Estimated by a model fitted to DFT

m-HfO₂, (Cu(Hf)–Lu(Hf)) defect complex | ML-estimated HSE06 | pair binding energy (positive means attraction) for neutral defects 1.02 eV
CuAu-I ordered InGaAs2 [P-4m2], Si on Ga's site next to interstitial Cr, an ordered alloy | ML-predicted HSE06 | pair binding energy (positive means attraction) for (Si(Ga)–Crᵢ)• formed from Si(Ga)• + Crᵢ• + e⁻ -0.16 eV
Ge, (P(Ge)–Clᵢ) defect complex | ML-predicted HSE06 | pair binding energy (positive means attraction) for (P(Ge)–Clᵢ)•• formed from P(Ge)• + Clᵢ• -0.05 eV
hafnium zirconium oxide (HfZrO₄) [No. 7], (Lu(Zr)–Y(Hf)) defect complex, chemically ordered alloy | ML-estimated HSE06 | pair binding energy (positive means attraction) for (Lu(Zr)–Y(Hf))× formed from Lu(Zr)× + Y(Hf)× 0.71 eV
zinc-blende GaAs [F-43m], Ta on Ga's site next to interstitial vanadium (V, which isn't a vacancy) | ML-estimated HSE06 | pair binding energy (positive means attraction) for (Ta(Ga)–vanadiumᵢ)× formed from Ta(Ga)× + vanadiumᵢ× 0.66 eV
aluminum nitride (AlN), (Cl(N)–Na(Al)) defect complex | ML-predicted HSE06 | pair binding energy (positive means attraction) for (Cl(N)–Na(Al))• formed from Cl(N)•• + Na(Al)′ 2.01 eV
monoclinic ZrO₂, (V(O)–Mnᵢ) defect complex | surrogate HSE06 | pair binding energy (positive means attraction) for (V(O)–Mnᵢ)′ formed from V(O)× + Mnᵢ′ 1.07 eV
InGaZnO4 [P2/m], Fe on In's site next to a vacancy of Ga, an ordered alloy | estimated HSE06 | pair binding energy (positive means attraction) for EF at midgap 0.16 eV
tetragonal rutile SnO₂, (Ag(Sn)–V(O)) defect complex | ML-predicted HSE06 | pair binding energy (positive means attraction) for (Ag(Sn)–V(O))• formed from Ag(Sn)′ + V(O)•• 1.95 eV
α-quartz GeO₂, (Cd(Ge)–Sn(Ge)) defect complex | surrogate HSE06 | pair binding energy (positive means attraction) for (Cd(Ge)–Sn(Ge))′′ formed from Cd(Ge)′′ + Sn(Ge)× -0.01 eV
sapphire (Al₂O₃), (As(O)–Ca(Al)) defect complex | estimated HSE06 | pair binding energy (positive means attraction) for neutral defects 2.68 eV
4H-SiC, (Bi(Si)–F(C)) defect complex | ML-estimated HSE06 | pair binding energy (positive means attraction) for neutral defects 3.12 eV
beta-Ga2O3 [C2/m], Ca on Ga's site next to interstitial Be | ML-estimated HSE06 | pair binding energy (positive means attraction) for Fermi level at the host's own trapped hole's level 0.39 eV
diamond cubic Si [Fd-3m], Bi on Si's site next to vanadium (V, which isn't a vacancy) on Si's site | estimated HSE06 | pair binding energy (positive means attraction) for (Bi(Si)–vanadium(Si))• formed from Bi(Si)• + vanadium(Si)× 0.36 eV
zinc oxide (ZnO), (Zr(Zn)–Zr(Zn)) defect complex | ML-HSE06 | pair binding energy (positive means attraction) for (Zr(Zn)–Zr(Zn))••• formed from Zr(Zn)•• + Zr(Zn)•• + e⁻ -1.09 eV
wurtzite GaN [P63mc], Y on Ga's site next to interstitial F | surrogate HSE06 | pair binding energy (positive means attraction) for (Y(Ga)–Fᵢ)• formed from Y(Ga)× + Fᵢ• 0.55 eV
bixbyite In2O3 [Ia-3], Al on In's site next to Se on O's site | surrogate HSE06 | pair binding energy (positive means attraction) for (Al(In)–Se(O))•••• formed from Al(In)× + Se(O)•••• 1.15 eV
tetragonal TiSrO₃ [No. 140], (Zr(Ti)–V(O)) defect complex | ML-predicted HSE06 | pair binding energy (positive means attraction) for (Zr(Ti)–V(O))•• formed from Zr(Ti)× + V(O)•• -0.29 eV
wurtzite BeO [P63mc], S on O's site next to interstitial C | ML-estimated HSE06 | pair binding energy (positive means attraction) for (S(O)–Cᵢ)× formed from S(O)× + Cᵢ× 0.93 eV
cubic Sc₂O₃ [No. 206], (Cl(O)–V(Sc)) defect complex | surrogate HSE06 | pair binding energy (positive means attraction) for (Cl(O)–V(Sc))× formed from Cl(O)• + V(Sc)′ 2.86 eV